Machine-learning estimates, not calculations

{"compound": "monoclinic HfO2", "space_group": "P21/c", "system": "Mo on Hf's site next to Y on Hf's site", "method": "estimated HSE", "pair binding energy (energy released on pairing) for Mo_Hf[-1] + Y_Hf[-1] -> (Mo_Hf-Y_Hf)[-2] [eV]": -0.19}
{"compound": "θ-alumina", "space_group": "C2/m, no. 12", "system": "Na interstitial complexed with an O monovacancy", "method": "estimated HSE", "pair binding energy (energy released on pairing) for V_O[+2] + Na_i[+1] -> (V_O-Na_i)[+3] [eV]": -0.77}
{"compound": "diamond cubic silicon", "space_group": "Fd-3m, no. 227", "system": "Cl interstitial complexed with Pt on a lattice site", "method": "estimated HSE", "pair binding energy (energy released on pairing) for Pt_Si[-1] + Cl_i[+1] -> (Pt_Si-Cl_i)[0] [eV]": 1.23}
{"compound": "4H-silicon carbide", "system": "Sc substitutional on Si complexed with an Au substitutional on Si", "method": "ML-estimated HSE", "pair binding energy (energy released on pairing) for neutral pair from neutral constituents [eV]": 0.5}